# Surrogate-model predictions for possibly hypothetical materials (not calculations)

Crystal  Method  Remark  Result
junction between Zn0.75Cd0.1875Mg0.0625S0.125Se0.875 and In0.0625Al0.9375P, pseudomorphic on GaAs(001)  ML-HSE06 + spin-orbit coupling  this method failed a lab check  VBO (Zn0.75Cd0.1875Mg0.0625S0.125Se0.875 relative to In0.0625Al0.9375P) -0.16 eV
junction between CdS and In0.0625Al0.9375As, pseudomorphic on In0.3125Al0.6875As0.875Sb0.125(001)  ML-HSE06 + spin-orbit coupling  this method failed a lab check  VBO (CdS relative to In0.0625Al0.9375As) -1.12 eV
junction between GaAs0.625Sb0.375 and In0.8125Ga0.1875As0.1875P0.8125, pseudomorphic on Si0.5Ge0.5(001)  ML-HSE06 + spin-orbit coupling  this method failed a lab check  VBO (GaAs0.625Sb0.375 relative to In0.8125Ga0.1875As0.1875P0.8125) 0.75 eV
junction between Hg0.5Mg0.5Te and MgSe0.125Te0.875, pseudomorphic on CdS0.1875Te0.8125(001)  ML-HSE06 + spin-orbit coupling  this method failed a lab check  VBO (Hg0.5Mg0.5Te relative to MgSe0.125Te0.875) 0.68 eV
junction between In0.625Ga0.375As and InP, pseudomorphic on In0.625Ga0.375As(110)  ML-HSE06 + spin-orbit coupling  this method failed a lab check  VBO (In0.625Ga0.375As relative to InP) 0.44 eV
junction between GaSb and In0.8125Ga0.1875P, pseudomorphic on AlP(001)  ML-HSE06 + spin-orbit coupling  this method failed a lab check  VBO (GaSb relative to In0.8125Ga0.1875P) 1.51 eV
junction between In0.125Ga0.875As and Hg0.5625Mg0.4375Te, pseudomorphic on In0.25Al0.75As(001)  ML-HSE06 + spin-orbit coupling  this method failed a lab check  VBO (In0.125Ga0.875As relative to Hg0.5625Mg0.4375Te) -0.37 eV
In0.8125Al0.1875As/Hg0.1875Cd0.8125S0.375Se0.625 on In0.25Al0.75Sb(001)  ML-HSE06 + spin-orbit coupling  this method failed a lab check  VBO (In0.8125Al0.1875As relative to Hg0.1875Cd0.8125S0.375Se0.625) 0.66 eV
InP/In0.0625Al0.75Ga0.1875As on InP(001)  ML-HSE06 + spin-orbit coupling  this method failed a lab check  VBO (InP relative to In0.0625Al0.75Ga0.1875As) -0.20 eV
junction between Si0.875Ge0.125 and In0.625Al0.375P, pseudomorphic on GaAs0.875P0.125(001)  ML-HSE06 + spin-orbit coupling  this method failed a lab check  VBO (Si0.875Ge0.125 relative to In0.625Al0.375P) 0.47 eV
junction between Zn0.625Cd0.375Se and Hg0.125Zn0.625Mg0.25Se, pseudomorphic on Zn0.875Cd0.125Se(001)  ML-HSE06 + spin-orbit coupling  this method failed a lab check  VBO (Zn0.625Cd0.375Se relative to Hg0.125Zn0.625Mg0.25Se) 0.12 eV
junction between In0.5Ga0.5Sb and InAs, pseudomorphic on In0.25Al0.75Sb(001)  ML-HSE06 + spin-orbit coupling  this method failed a lab check  VBO (In0.5Ga0.5Sb relative to InAs) 0.48 eV
junction between GaP and Al0.4375Ga0.5625As, pseudomorphic on Ge(110)  ML-HSE06 + spin-orbit coupling  this method failed a lab check  VBO (GaP relative to Al0.4375Ga0.5625As) -0.09 eV
junction between Ge0.875Sn0.125 and Ge0.90625Sn0.09375, pseudomorphic on Si(110)  ML-HSE06 + spin-orbit coupling  this method failed a lab check  VBO (Ge0.875Sn0.125 relative to Ge0.90625Sn0.09375) 0.06 eV
junction between In0.125Al0.875As0.5P0.5 and Hg0.5625Zn0.4375S, pseudomorphic on ZnSe(001)  ML-HSE06 + spin-orbit coupling  this method failed a lab check  VBO (In0.125Al0.875As0.5P0.5 relative to Hg0.5625Zn0.4375S) 0.39 eV
junction between In0.8125Ga0.1875As0.0625P0.9375 and In0.9375Al0.0625As0.75Sb0.25, pseudomorphic on GaSb(001)  ML-HSE06 + spin-orbit coupling  this method failed a lab check  VBO (In0.8125Ga0.1875As0.0625P0.9375 relative to In0.9375Al0.0625As0.75Sb0.25) -0.37 eV
junction between In0.5625Al0.4375As0.875Sb0.125 and In0.6875Al0.125Ga0.1875As0.75Sb0.25, pseudomorphic on GaSb(001)  ML-HSE06 + spin-orbit coupling  this method failed a lab check  VBO (In0.5625Al0.4375As0.875Sb0.125 relative to In0.6875Al0.125Ga0.1875As0.75Sb0.25) -0.17 eV
junction between AlAs and AlAs0.75Sb0.25, pseudomorphic on GaAs(001)  ML-HSE06 + spin-orbit coupling  this method failed a lab check  VBO (AlAs relative to AlAs0.75Sb0.25) -0.53 eV
junction between Al0.3125Ga0.6875Sb and Al0.6875Ga0.3125Sb, pseudomorphic on InAs(001)  ML-HSE06 + spin-orbit coupling  this method failed a lab check  VBO (Al0.3125Ga0.6875Sb relative to Al0.6875Ga0.3125Sb) 0.17 eV
AlAs/GaAs0.875P0.125 on In0.125Al0.875Sb(001)  ML-HSE06 + spin-orbit coupling  this method failed a lab check  VBO (AlAs relative to GaAs0.875P0.125) -0.51 eV
junction between GaAs and In0.125Ga0.875As0.6875Sb0.3125, pseudomorphic on AlAs(001)  ML-HSE06 + spin-orbit coupling  this method failed a lab check  VBO (GaAs relative to In0.125Ga0.875As0.6875Sb0.3125) -0.51 eV
Si0.59375Ge0.40625/Si0.40625Ge0.5Sn0.09375 on Si(110)  ML-HSE06 + spin-orbit coupling  this method failed a lab check  VBO (Si0.59375Ge0.40625 relative to Si0.40625Ge0.5Sn0.09375) -0.44 eV
junction between Si0.625Ge0.375 and Si0.5Ge0.5, pseudomorphic on Si0.75Ge0.25(001)  ML-HSE06 + spin-orbit coupling  this method failed a lab check  VBO (Si0.625Ge0.375 relative to Si0.5Ge0.5) -0.13 eV
Zn0.4375Cd0.5625Se/GaAs0.6875Sb0.3125 on GaSb(001)  ML-HSE06 + spin-orbit coupling  this method failed a lab check  VBO (Zn0.4375Cd0.5625Se relative to GaAs0.6875Sb0.3125) -1.15 eV
junction between Si0.46875Ge0.53125 and AlAs0.3125Sb0.6875, pseudomorphic on In0.875Ga0.125As(110)  ML-HSE06 + spin-orbit coupling  this method failed a lab check  VBO (Si0.46875Ge0.53125 relative to AlAs0.3125Sb0.6875) 0.43 eV
junction between Al0.5625Ga0.4375As0.75P0.25 and Al0.25Ga0.75As0.375P0.625, pseudomorphic on GaAs(001)  ML-HSE06 + spin-orbit coupling  this method failed a lab check  VBO (Al0.5625Ga0.4375As0.75P0.25 relative to Al0.25Ga0.75As0.375P0.625) -0.08 eV
Si0.09375Ge0.90625/Ge0.875Sn0.125 on GaAs(110)  ML-HSE06 + spin-orbit coupling  this method failed a lab check  VBO (Si0.09375Ge0.90625 relative to Ge0.875Sn0.125) -0.33 eV
junction between In0.4375Ga0.5625As and In0.8125Al0.1875As0.6875P0.3125, pseudomorphic on In0.375Al0.625As(001)  ML-HSE06 + spin-orbit coupling  this method failed a lab check  VBO (In0.4375Ga0.5625As relative to In0.8125Al0.1875As0.6875P0.3125) 0.14 eV
In0.4375Ga0.5625As/In0.625Ga0.375As0.6875Sb0.3125 on InP(001)  ML-HSE06 + spin-orbit coupling  this method failed a lab check  VBO (In0.4375Ga0.5625As relative to In0.625Ga0.375As0.6875Sb0.3125) -0.42 eV
junction between InP and In0.5Al0.5As, pseudomorphic on InP0.875Sb0.125(001)  ML-HSE06 + spin-orbit coupling  this method failed a lab check  VBO (InP relative to In0.5Al0.5As) -0.17 eV
junction between In0.125Ga0.875As and In0.125Ga0.875As0.8125P0.1875, pseudomorphic on GaAs(001)  ML-HSE06 + spin-orbit coupling  this method failed a lab check  VBO (In0.125Ga0.875As relative to In0.125Ga0.875As0.8125P0.1875) 0.10 eV
junction between In0.75Ga0.25As0.75Sb0.25 and Cd0.4375Mg0.5625Se, pseudomorphic on Al0.1875Ga0.8125Sb(110)  ML-HSE06 + spin-orbit coupling  this method failed a lab check  VBO (In0.75Ga0.25As0.75Sb0.25 relative to Cd0.4375Mg0.5625Se) 1.56 eV